# Values estimated by a neural network for possibly hypothetical materials (not simulated directly)

ML-r²SCAN gives Al3Au2RhTi2Sc [Amm2, no. 38] an interband ε_2 at 0.75 eV of 39.5.

ML-r²SCAN gives Al8MnZr2 [P4/mmm, no. 123] an rms electron group velocity at E_F of 4.63 ×10⁵ m/s.

ML-r2SCAN+rVV10 shifted to the HSE06 gap predicts that Cs4IBr3 [Cmmm] has a direct optical absorption coefficient α at λ = 589 nm of 0.0 per μm.

ML-r²SCAN predicts that AlMnY2O [P4/mmm, no. 123] has a 44 component of the elastic stiffness tensor in Voigt notation of 71.5 GPa.

ML-r2SCAN+rVV10 shifted to the HSE06 gap predicts that C14H8N6O2 [P21/c] has a long-wavelength refractive index of 1.93.

ML-r2SCAN+rVV10 predicts that Y6MnPb2 [P-62m] has a transverse wave speed c_T of 2.29 km/s.

ML-r2SCAN+U shifted to the HSE06 gap gives LuNbO4 [C2] a real refractive index (589 nm) of 2.19.

ML-r2SCAN+rVV10 gives CuLiSiS3 [P4_2/mnm, no. 136] (evaluated at temperature T = 300 K) a phonon thermal diffusivity D_ph of 2.13 mm²/s.

ML-r2SCAN+rVV10 predicts that C32H28CaS4O8 [P-1, no. 2] has a net magnetization of 0.001 μ_B/atom.

ML-r²SCAN predicts that NdPtSb [P63mc] has an interband ε_2 at 0.75 eV of 10.3.

ML-r2SCAN+rVV10 predicts that Na22H30N4O6 [P-1, no. 2] has a m_h* (DOS) of 19.1 m_e.

ML-HSE gives Sc2Rb2SiS6 [I4/mcm, no. 140] a predicted E_g^SOC of 2.73 eV.

ML-r²SCAN gives Mg2Pd5Au [I4/mmm] a ΔE_f with SOC of -0.50 eV/atom.

ML-r²SCAN gives Ga3ZnY3Ge2 [P-62m, no. 189] a 11 component of the elastic stiffness tensor in Voigt notation of 121 GPa.

ML-r²SCAN gives TiNa2Si3O9 [R32, no. 155] an electron effective mass m_e* along the c direction of 8.5 m_e.

ML-r2SCAN+U predicts that NbGa2InO6 [C2/c, no. 15] (evaluated at temperature T = 300 K) has a phonon thermal diffusivity D_ph of 0.93 mm²/s.